formula, space group, theory, absorption threshold for vertical transitions at α = 10 μm⁻¹ [eV]
KSrScCl6, P-31c, ML-r2SCAN+rVV10 shifted to the HSE06 gap, 5.94
Tl2WOCl5, I4mm, ML-r2SCAN+U+rVV10 shifted to the HSE06 gap, 3.51
CsCu2H3Se2O10, C2/m, ML-r2SCAN shifted to the HSE06 gap, 4.63
InSb2S4Cl, C2/m, ML-r2SCAN+rVV10 shifted to the HSE06 gap, 2.78
SrZr2O5, P1, ML-r2SCAN shifted to the HSE06 gap, 5.94
Lu10Hf4Zr6O35, Pccm, ML-r2SCAN shifted to the HSE06 gap, 6.35
C4H8F2Te6Pb2S2, C2/c, ML-r2SCAN+rVV10 shifted to the HSE06 gap, 2.14
V2IO5, P-1, ML-r2SCAN+U+rVV10 shifted to the HSE06 gap, 2.00
TlCoHfS3, P21/m, ML-r2SCAN shifted to the HSE06 gap, 2.20
Cs3Rb2PdI3Cl17, P4/nmm, ML-r2SCAN+rVV10 shifted to the HSE06 gap, 1.57
CaYH5, Pnma, ML-r2SCAN shifted to the HSE06 gap, 3.68
CoCrO4, I41/amd, ML-r2SCAN shifted to the HSE06 gap, 2.82
Cd(HF2)2, Fddd, ML-r2SCAN shifted to the HSE06 gap, 8.43
Li2AgSn3O7F, P21, ML-r2SCAN shifted to the HSE06 gap, 5.05
In2Zr2Se7, C2/m, ML-r2SCAN shifted to the HSE06 gap, 2.12
K2MgPb, Cmcm, ML-r2SCAN shifted to the HSE06 gap with spin–orbit coupling, 1.07